Calculated results with some random noise added

Within approximate HSE, a sulfur–nitrogen defect pair (S_N–Nᵢ) in hexagonal GaN is found to have an E_bind for (S_N–Nᵢ)⁰ from S_N⁺ + Nᵢ⁻ (positive if bound) of 0.83 eV.
An indium–nickel defect pair (In_Si–Niᵢ) in diamond cubic Si (Fd-3m, cubic) was studied in approximate HSE, where its E_bind for (In_Si–Niᵢ)⁺ from In_Si⁰ + Niᵢ⁰ + h⁺ (positive if bound) equals 0.48 eV.
A germanium–phosphorus defect pair (Ge_Si–P_C) in 4H-SiC was studied in approximate HSE, where its E_bind for Fermi level at the conduction band minimum (positive if bound) equals -0.25 eV.
Within approximate HSE, Al on Hf's site next to Al on Hf's site in HfO2 (Pca21) (remark: the host may rearrange around Al_Hf–Al_Hf(0); the host may rearrange around Al_Hf(+1)) is found to have an E_bind for Fermi level at the host's own trapped hole's level (positive if bound) of 0.82 eV.
C on O's site next to Zr on Si's site in alpha-quartz SiO2 (P3221) was studied in approximate HSE (remark: C_O–Zr_Si(+3) has rearranged away from the named sites; C_O–Zr_Si(+3) may not be converged), where its E_bind for (C_O–Zr_Si)³⁺ from C_O²⁺ + Zr_Si⁰ + h⁺ (positive if bound) equals 2.33 eV.
Within approximate HSE, a germanium–titanium defect pair (Ge_Al–Ti_Al) in alpha-Al₂O₃ (R-3c, rhombohedral) is found to have an E_bind for (Ge_Al–Ti_Al)²⁺ from Ge_Al⁺ + Ti_Al⁺ (positive if bound) of -0.26 eV.
A vacancy of N next to interstitial H in BN (F-43m) was studied in approximate HSE (remark: v_N–H_i(-1) can rearrange into a lower defect; v_N–H_i can rearrange into a lower defect; v_N can rearrange into a lower defect), where its E_bind for (Va_N–Hᵢ)⁻ from Va_N⁰ + Hᵢ⁻ (positive if bound) equals 3.67 eV.